Surrogate-model predictions

{"formula": "fluorite-type DyH2(110) on cubic HfRu(110)", "xc": "ML-r2SCAN+rVV10", "ideal work of separation [J m⁻²]": 2.24}
{"formula": "Pm-3m Sc3InN(110) on Fm-3m LaSe(100)", "xc": "ML-r2SCAN+rVV10", "ideal work of separation [J m⁻²]": 1.31}
{"formula": "tetragonal Mo5Ge3(101) on hexagonal WC(11-20)", "xc": "ML-r2SCAN+rVV10", "ideal work of separation [J m⁻²]": 5.03}
{"formula": "tetragonal Zr3Te(101) on fcc Pd(110)", "xc": "ML-r2SCAN+rVV10", "ideal work of separation [J m⁻²]": 4.42}
{"formula": "cubic ScAl3(100) on hexagonal Co(0001)", "xc": "ML-r2SCAN+rVV10", "ideal work of separation [J m⁻²]": 3.82}
{"formula": "P4/mmm TiAl(101) on P63/mmc VP(10-10)", "xc": "ML-r2SCAN+rVV10", "ideal work of separation [J m⁻²]": 3.26}
{"formula": "ZrSi2-type HfGe2(010) on CrB-type TaB(010)", "xc": "ML-r2SCAN+rVV10", "ideal work of separation [J m⁻²]": 4.17}
{"formula": "cubic Nb3Al2C(100) on orthorhombic HfSi(210)", "xc": "ML-r2SCAN+rVV10", "ideal work of separation [J m⁻²]": 3.14}
{"formula": "trigonal SiTe2(0001) on tetragonal Ta3B2(110)", "xc": "ML-r2SCAN+rVV10", "ideal work of separation [J m⁻²]": 3.03}
{"formula": "TaN(11-20) (P-62m) on B2 VTc(100)", "xc": "ML-r2SCAN+rVV10", "ideal work of separation [J m⁻²]": 5.41}
{"formula": "orthorhombic TiGe2(111) on cubic TiRu(100)", "xc": "ML-r2SCAN+rVV10", "ideal work of separation [J m⁻²]": 4.19}
{"formula": "orthorhombic BaPd(010) on ε-GaSe(0001)", "xc": "ML-r2SCAN+rVV10", "remark": "this method failed a lab check: work of separation", "ideal work of separation [J m⁻²]": 0.6}
{"formula": "tetragonal Ti5Se4(110) on CsCl-type NdCd(100)", "xc": "ML-r2SCAN+rVV10", "ideal work of separation [J m⁻²]": 1.65}
{"formula": "Fd-3m C(110) on R-3m BaTiF6(10-10)", "xc": "ML-r2SCAN+rVV10", "ideal work of separation [J m⁻²]": 0.29}
{"formula": "Rh(111) on SrVO3(110) (cubic perovskite structure)", "xc": "ML-r2SCAN+rVV10", "remark": "this method has passed no lab check, and failed one on pairs that react", "ideal work of separation [J m⁻²]": 1.42}
{"formula": "Pu2C3-type Y2C3(100) on perovskite Ti3AlN(100)", "xc": "ML-r2SCAN+rVV10", "ideal work of separation [J m⁻²]": 2.45}
{"formula": "Ir(001) on MoO2(100) (tugarinovite structure)", "xc": "ML-r2SCAN+rVV10", "remark": "this method has passed no lab check, and failed one on pairs that react", "ideal work of separation [J m⁻²]": 2.27}
{"formula": "tetragonal SrNb4O6(001) on marcasite-type NiSb2(101)", "xc": "ML-r2SCAN+rVV10", "ideal work of separation [J m⁻²]": 1.29}
{"formula": "Pu2C3-type Y2C3(100) on cubic SrZrO3(100)", "xc": "ML-r2SCAN+rVV10", "remark": "this method failed a lab check: work of separation", "ideal work of separation [J m⁻²]": 1.8}
{"formula": "Fm-3m ZrN(100) on P41212 TeO2(101)", "xc": "ML-r2SCAN+rVV10", "remark": "this method failed a lab check: work of separation", "ideal work of separation [J m⁻²]": 2.42}
{"formula": "P4/mbm Mo3B2(100) on Pmc21 ScAlN2(100) [wurtzite (11-20)]", "xc": "ML-r2SCAN+rVV10", "remark": "this method failed a lab check: work of separation", "ideal work of separation [J m⁻²]": 2.85}
{"formula": "bct Pa(101) on scheelite CaWO4(001)", "xc": "ML-r2SCAN+rVV10", "remark": "this method failed a lab check: work of separation", "ideal work of separation [J m⁻²]": 2.99}
{"formula": "cubic Cu3NbSe4(100) on cubic MgAl2O4(100)", "xc": "ML-r2SCAN+rVV10", "ideal work of separation [J m⁻²]": 0.87}
{"formula": "hexagonal NbB2(10-11) on marcasite-type NiSb2(010)", "xc": "ML-r2SCAN+rVV10", "ideal work of separation [J m⁻²]": 1.34}